These calculated values have been blurred a little, so none is exact

A hafnium vacancy complexed with silicon on the hafnium site in ordered Hf$_{0.5}$Zr$_{0.5}$O$_2$ (No. 7) (an ordered alloy) was studied in approximate HSE06 (remark: Si_Hf–v_Hf(+1) can rearrange into a lower defect; the host may rearrange around Si_Hf–v_Hf(+1); a lower state of Si_Hf–v_Hf(+1) may be missing; the host may rearrange around Si_Hf–v_Hf(0)), where its transition level above valence band (+1/0) equals 0.81 eV.
Within approximate HSE06, Ga on Al's site next to a vacancy of Al in wurtzite AlN (P63mc) (remark: Ga_Al–v_Al can rearrange into a lower defect) is found to have a transition level above valence band (0/-1) of 2.14 eV.
Fluorine in an interstitial position complexed with fluorine in an interstitial position in Si was studied in approximate HSE06, where its transition level above valence band (+2/0) equals -0.12 eV.
Lithium in an interstitial position complexed with silver on the zinc site in ZnO was studied in approximate HSE06, where its transition level above valence band (+1/0) equals 0.41 eV.
An oxygen vacancy in C-type Y$_2$O$_3$ was studied in approximate HSE06 (remark: at or just beyond a band edge in HSE06), where its transition level above valence band (-1/-2) equals 5.44 eV.
An oxygen vacancy complexed with phosphorus on the germanium site in quartz-type GeO$_2$ was studied in approximate HSE06 (remark: P_Ge–v_O(+3) has rearranged away from the named sites; P_Ge–v_O(+3) may not be converged), where its transition level above valence band (+3/+1) equals 2.93 eV.
C on O's site next to Ge on Ga's site in beta-Ga2O3 (C2/m) was studied in approximate HSE06 (remark: the host may rearrange around C_O–Ge_Ga(+7); C_O–Ge_Ga(+7) may not be converged; C_O–Ge_Ga(+5) may not be converged; the host may rearrange around C_O–Ge_Ga(+5)), where its transition level above valence band (+7/+5) equals 0.91 eV.
Within approximate HSE06, an oxygen vacancy complexed with an oxygen vacancy in cubic Sc$_2$O$_3$ is found to have a transition level above valence band (+3/+2) of 3.28 eV.
Within approximate HSE06, a lattice vacancy in Ge is found to have a transition level above valence band (-2/-3) of 0.64 eV.
Zinc on the tin site complexed with zinc on the tin site in rutile SnO$_2$ (No. 136) was studied in approximate HSE06 (remark: the host may rearrange around Zn_Sn–Zn_Sn(0); the host may rearrange around Zn_Sn–Zn_Sn(-1)), where its transition level above valence band (0/-1) equals 1.12 eV.
Rhenium on the tungsten site complexed with chlorine on the sulfur site in 2H-WS$_2$ was studied in approximate HSE06 (remark: at or just beyond a band edge in HSE06), where its transition level above valence band (+2/+1) equals 0.31 eV.
Fluorine in an interstitial position complexed with yttrium on the hafnium site in baddeleyite-type HfO$_2$ was studied in approximate HSE06 (remark: Y_Hf–F_i(+1) can rearrange into a lower defect; Y_Hf–F_i(+1) is lower with its parts further apart; the host may rearrange around Y_Hf–F_i(+1); a lower state of Y_Hf–F_i(+1) may be missing; Y_Hf–F_i(0) can rearrange into a lower defect; the host may rearrange around Y_Hf–F_i(0); Y_Hf–F_i can rearrange into a lower defect), where its transition level above valence band (+1/0) equals 0.58 eV.